Rough figures, taken from calculations and perturbed at random.

Turning to vanadium hopping between interstitial positions in bulk 2H-molybdenum disulfide (q=+2, unpaired electrons: 3) (remark: r2SCAN's barrier changed by -0.14 eV from the smaller supercell to the larger, so it may not be converged in the cell's size), the approximate r²SCAN migration barrier (within the (0 0 1) plane) amounts to 1.4 eV.
What does approximate r²SCAN give for the binding energy (positive if they attract) (Ca_Ga(0) + v_N(+2) → Ca_Ga–v_N(+2)) of the vacancy-calcium pair (V$_\text{N}$–Ca$_\text{Ga}$) in wurtzite gallium nitride? about 2.07 eV.
Estimated unrelaxed work of separation for 1L SnS$_{2}$ on a ZrSiS electrode (approximate r2SCAN+rVV10): 0.04 J/m².
The value we adopt for the approximate r²SCAN segregation energy (from the interior of In0.5Al0.5P) of Zn replacing Al, Ga or In at the interface of In$_{0.5}$Al$_{0.5}$P grown on (001) In$_{0.5}$Ga$_{0.5}$P (areal density 1.55 × 10¹⁴ cm⁻²) is about -0.15 eV.
[approximate HSE06] The metastable transition level below conduction band (+1/0) for the silicon-lanthanum pair (Si$_\text{Hf}$–La$_\text{Hf}$) in m-hafnium oxide is about 5.0 eV.
Approximate HSE06 binding energy (positive if they attract) (between neutral defects) for the hydrogen-aluminum pair (H$_\text{i}$–Al$_\text{Y}$) in C-type yttrium oxide: 0.3 eV.
Question: For diffusion of the Se$_\text{As}$-V$_\text{As}$ complex in zinc-blende gallium arsenide (q=+2) (remark: The guest and the vacancy have formal charges of one sign, so they may repel, and be kept together only by the definition), what is the top of the highest hop in which the guest moves in approximate HSE06? Answer: about 1.38 eV.
We report the approximate r²SCAN migration barrier (in all three dimensions) for F migration by the interstitial mechanism in Ni (Fm-3m, fcc) as about 0.66 eV.
For Pb incorporated on Ge or Si sites at the boundary between the Si$_{0.5}$Ge$_{0.5}$ layer and the underlying Si(111) (areal density 0.65 × 10¹⁴ cm⁻²) (remark: the alloy is an ordered stand-in), approximate r²SCAN gives the shift of the band offsets (Si0.5Ge0.5 less Si) as 0.00 eV.
For a system consisting of a fluorine substitutional on oxygen in wurtzite beryllium oxide (remark: some electrons of F_O(-3) may be the host's own), the approximate r²SCAN metastable transition level above valence band (-2/-3) is about 8.0 eV.
Approximate r2SCAN+rVV10 predicts the unrelaxed work of separation for 1L h-BN on a Hf(0001) electrode to be about 1.64 J/m².
The approximate r2SCAN (Ansatz, on a learned potential's structure, coarse mesh) result for the segregation energy per defect of the Ru(10$\bar{1}$3) GB with S_i at site 1 is about -0.69 eV.
Approximate r²SCAN predicts the segregation energy (from the interior of Si0.75Ge0.25) for an interstitial sodium impurity at the film-substrate interface of Si$_{0.75}$Ge$_{0.25}$ on Si(001) (areal density 1.69 × 10¹⁴ cm⁻²) (remark: the alloy is an ordered stand-in) to be about -0.02 eV.
With exchange and correlation described by approximate r²SCAN, the segregation energy (from the interior of Si0.75Ge0.25) for Bi substituting for Ge or Si at the Si/Si$_{0.75}$Ge$_{0.25}$(001) interface (areal density 1.66 × 10¹⁴ cm⁻²) (remark: the alloy is an ordered stand-in) is 0.0 eV.
The value we adopt for the approximate r²SCAN segregation energy (from the interior of AlN) of B in place of Al or Ga at the interface of AlN on GaN(0001) (2.85×10¹⁴ per cm²) is -0.1 eV.
For the lithium-germanium pair (Li$_\text{Ga}$–Ge$_\text{Ga}$) in wurtzite gallium nitride (P6$_{3}$mc), the approximate r²SCAN binding energy (positive if they attract) (Ge_Ga(+1) + Li_Ga(0) → Ge_Ga–Li_Ga(+1)) is 0.4 eV.
